Q: What does ML-DFT (r2SCAN) give for NiPdCu4 in P4/mmm, no. 123 (remark: without LO-TO splitting)?
A: The highest-frequency Γ mode without LO–TO splitting is 268 cm⁻¹.

Task: estimate the ML-DFT (r2SCAN) result for ordered Na1.5Li0.5CO3 in C2/m, no. 12 (remark: without LO-TO splitting).
Answer: highest-frequency Γ mode without LO–TO splitting 1465 cm⁻¹

Q: What does ML-DFT (r2SCAN) give for Ba2Ca in R-3m, no. 166 (remark: without LO-TO splitting)?
A: The highest-frequency Γ mode without LO–TO splitting is 134 cm⁻¹.

Task: estimate the ML-HSEsol result for ZnWO4 in P2/c (remark: without LO-TO splitting).
Answer: highest-frequency Γ mode without LO–TO splitting 920 cm⁻¹

Q: What does ML-DFT (r2SCAN) give for ordered ScAl0.5Ga0.5 in I4cm, no. 108 (remark: without LO-TO splitting)?
A: The highest-frequency Γ mode without LO–TO splitting is 299 cm⁻¹.

Q: What does ML-DFT (r2SCAN) give for ZrFe25B13 in Pm, no. 6 (remark: without LO-TO splitting)?
A: The highest-frequency Γ mode without LO–TO splitting is 686 cm⁻¹.

Q: What does ML-DFT (r2SCAN) give for scandium niobate (ScNbO4) in P-421m, no. 113 (remark: without LO-TO splitting)?
A: The highest-frequency Γ mode without LO–TO splitting is 828 cm⁻¹.

Q: What does ML-DFT (r2SCAN) give for SrRu2O6 in P63/mcm, no. 193 (remark: without LO-TO splitting)?
A: The highest-frequency Γ mode without LO–TO splitting is 679 cm⁻¹.